Machine-learning estimates, not calculations

With surrogate HSE06, we obtain for the nearest-neighbour configuration of the As-on-Al substitution and In at a site normally held by Al in theta-Al2O3 a binding energy for E_F pinned at mid-gap of 0.07 eV. Calculations on Mn on Ga's site next to interstitial C in zinc-blende GaAs in F-43m with surrogate HSE06 yield a neutral complex dissociation energy of 0.95 eV. Calculations on a nearest-neighbor pair of Sr in place of one Si atom and Hf at a Si site in α-quartz SiO2 with ML-predicted HSE06 yield a complex binding energy, Hf_Si(0) + Sr_Si(+2) → Hf_Si–Sr_Si(+2) of 0.74 eV. Calculations on Zr on Sr's site next to interstitial C in antiferrodistortive SrTiO3 with surrogate HSE06 yield a binding energy associated with Zr_Sr(+1) + C_i(-1) → Zr_Sr–C_i(0) of 1.14 eV. With ML-estimated HSE06, we obtain for F on O's site next to P on O's site in rutile SnO2 a complex binding energy, F_O(+1) + P_O(0) → F_O–P_O(+1) of 0.27 eV. With surrogate HSE06, we obtain for a Ni interstitial beside Si at a Ga site in zinc-blende GaP in F-43m a binding energy associated with Si_Ga(+1) + Ni_i(+1) → Si_Ga–Ni_i(+2) of -0.42 eV. Calculations on the nearest-neighbour pair of Ru substituting for Si and one S atom in place of a host C atom in 4H-SiC in P63mc with ML-predicted HSE06 yield a stabilization energy of the pair in Ru_Si(-1) + S_C(+1) → Ru_Si–S_C(0) of 1.93 eV. Calculations on arsenic in place of one hafnium atom paired with a sodium atom at an interstitial site in monoclinic HfO2 in P21/c with ML-HSE06 yield a binding energy with pair and constituents neutral of 3.14 eV. Calculations on the nearest-neighbour pair of a single Na interstitial and a single N vacancy in wurtzite GaN with ML-HSE06 yield a fixed-charge binding energy for v_N(-1) + Na_i(+1) → v_N–Na_i(0) of 1.22 eV. With ML-estimated HSE06, we obtain for a complex of Sn at a site normally held by Ga and Mo at a site normally held by Ga at nearest-neighbour separation in β-Ga2O3 in C2/m a binding energy of the complex formed via Mo_Ga(+2) + Sn_Ga(+1) → Mo_Ga–Sn_Ga(+3) of -0.72 eV. Calculations on Ga in place of one N atom beside substitutional As on the N sublattice in wurtzite AlN in P63mc with ML-HSE06 yield a binding energy of the complex formed via As_N(+1) + Ga_N(+3) → As_N–Ga_N(+4) of 0.8 eV. With ML-predicted HSE06, we obtain for Mo occupying one W site and Sn substituting for W on neighbouring sites in 2H-WSe2 a E_B (neutral) of -0.17 eV. With estimated HSE06, we obtain for Hf on Al's site next to interstitial Mn in rhombohedral LaAlO3 a binding energy (positive if they attract) (Fermi level at mid-gap) of -0.01 eV. With ML-HSE06, we obtain for a lithium atom at an interstitial site beside titanium replacing a gallium atom in InGaZnO4 in P2/m (an ordered alloy) a binding energy (positive if they attract) (Fermi level at mid-gap) of -0.3 eV. Calculations on Ge on Si's site next to S on N's site in β-Si3N4 with ML-estimated HSE06 yield a binding energy (positive if they attract) (Fermi level at the conduction band's bottom) of -0.02 eV. With ML-estimated HSE06, we obtain for one I atom in place of a host Te atom directly beside the H interstitial in zinc-blende CdTe an energy gain upon I_Te(+1) + H_i(-1) → I_Te–H_i(0) of 0.7 eV. Calculations on the nearest-neighbour configuration of the Ga_Sb substitutional defect and W on the Ga sublattice in zinc-blende GaSb with ML-estimated HSE06 yield a stabilization energy of the pair in Ga_Sb(-1) + W_Ga(+1) → Ga_Sb–W_Ga(0) of 0.86 eV. With ML-estimated HSE06, we obtain for Ga substituting for P and a single C atom replacing In on neighbouring sites in zinc-blende InP in F-43m an energy released by the reaction C_In(+1) + Ga_P(-1) → C_In–Ga_P(0) of 1.45 eV. Calculations on a complex of one Cu atom in an interstitial position and one Sc atom in place of a host Ge atom at nearest-neighbour separation in α-quartz GeO2 in P3121 with surrogate HSE06 yield a binding energy when E_F lies at the host's own trapped hole's level of 0.19 eV. Calculations on Sb substituting for B paired with a Cl interstitial in h-BN with surrogate HSE06 yield a binding energy (positive if they attract) (between neutral defects) of 1.61 eV. With ML-HSE06, we obtain for In at a site normally held by Si and one Ag atom in place of a host Si atom on neighbouring sites in silicon a binding energy of the 0 complex of 1.37 eV. With ML-predicted HSE06, we obtain for a Li interstitial beside Sc on the Mo site in 2H-MoS2 a binding energy evaluated at the valence band's top of 0.51 eV. With estimated HSE06, we obtain for interstitial Al next to interstitial Co in zinc-blende AlAs a binding energy at E_F = the valence band's top of -1.1 eV. With ML-estimated HSE06, we obtain for N on the O site next to a H atom at an interstitial site in litharge-type SnO a binding energy with pair and constituents neutral of 1.61 eV.